None of the values below was calculated or measured; each is a machine-learned estimate of what the named method would yield. Some random noise has been added.

With ML-predicted HSE06, the association energy for neutral pair from neutral constituents (positive means attraction) for Ga-site Mo complexed with Ti in an interstitial position (Mo_Ga–Ti_i) in CuAu-I ordered InGaAs2 (P-4m2, ordered alloy) is 1.3 eV.
[ML-predicted HSE06] The Eb (neutral pair from neutral constituents, isolated defects minus complex) for a vacancy of B next to Ga on B's site in h-BN (P63/mmc) is 3.38 eV.
If you need the separation energy per unit area (after relaxation, impurity kept on the side that minimizes the energy) for the Co(0001)/LiF(001) junction incorporating an amount of N equivalent to 0.67 ML (remark: not checked against measurements), ML-predicted r2SCAN gives 0.1 J m-2.
With ML-predicted HSE06, the binding energy (positive if they attract) (between neutral defects) for the Y_Ge-Mo_i complex in diamond-cubic Ge (Fd-3m) is about 2.0 eV.
Using ML-predicted r2SCAN, we find that the segregation energy (negative when the best interface site is more stable than a site inside the semiconductor) for Ti at an interstitial site at the buried interface of Yb$_3$Ge$_5$-covered Si(111) (remark: an idealized interface) is -0.2 eV.
When amorphous HfSiO$_4$ on Si(001) with the Sc interstitial at the interface (remark: an idealized interface; a learned potential made the glass) is treated with ML-predicted r2SCAN, the segregation energy (negative when the best interface site is more stable than a site inside the semiconductor) is -0.91 eV.
Using ML-predicted r2SCAN+rVV10, we find that the work of separation for α-cristobalite-type SiO$_2$(101) coated with Ru(0001), with 0.42 ML of Al at the boundary (remark: this method failed a lab check: a work of adhesion's change between two substrates) is 0.6 J m-2.
ML-predicted r2SCAN+rVV10 | the In(101)-on-MoN(0001) interface carrying 11.5 N atoms per square nanometre (remark: this method has passed no lab check, and failed one on pairs that react) | film-substrate work of separation (including relaxation, with the impurity remaining on the surface where it is more stable) | 0.5 J m-2
We report the ML-predicted HSE06 complex binding energy for neutral defects (positive if bound) for the Si_O–N_O pair in C-type scandium oxide as about 1.86 eV.
What does ML-predicted HSE06 give for the binding energy E$_{b}$ (neutral defects, positive means attraction) of Bi on As's site next to interstitial Fe in CuAu-I ordered InGaAs2 (P-4m2, an ordered alloy)? about 0.20 eV.
For the As_{O}-Cl_{O} complex in alpha-Al2O3 (R-3c, no. 167), the E_bind (positive = bound) for neutral defects expected from ML-predicted HSE06 is 4.25 eV.
The ML-predicted HSE06 data give the complex binding energy (positive = bound) for neutral pair from neutral constituents for a Te<sub>O</sub>-Cl<sub>i</sub> pair in wurtzite beryllium monoxide (P6<sub>3</sub>mc, No. 186) as 0.03 eV.
When an antimony-for-germanium substitution complexed with an interstitial carbon atom in zinc-blende Si<sub>0.5</sub>Ge<sub>0.5</sub> (F-43m, chemically ordered alloy) is treated with ML-predicted HSE06, the binding energy for neutral defects (energy cost of separating the pair) is 1.33 eV.
When a Li interstitial adjacent to a Sc interstitial in cubic cadmium telluride is treated with ML-predicted HSE06, the binding energy of the complex for neutral defects (> 0 is attractive) is 0.6 eV.
At the ML-predicted r2SCAN level, the relaxed adhesion energy (work per area to split the interface, minimized over which surface keeps the impurity) for the Ni(111)/baddeleyite-type HfO$_2$(001) junction incorporating N at 2.5 atoms per nm² (remark: not checked against measurements) is about 1.1 J m-2.
The table lists the ML-predicted r2SCAN+rVV10 interfacial work of separation (both surfaces relaxed, impurity retained by the one that binds it more strongly) for ZrSi(111) covered first with 14.1 Si atoms per square nanometre and then with NiAl(110) (remark: this method has passed no lab check, and failed one on pairs that react) as 2.28 J m-2.
For In(101) deposited over a sheet density of 7.1e14 S atoms per cm² on HfN(001) (remark: not checked against measurements), the relaxed interfacial work of separation expected from ML-predicted r2SCAN is 0.53 J m-2.
If you need the pairing energy (> 0 is attractive) for neutral defects for the Si vacancy next to a substitutional F impurity at the Ge site (V(Si)–F(Ge)) in zinc blende GeSi (long-range-ordered alloy), ML-predicted HSE06 gives 1.9 eV.
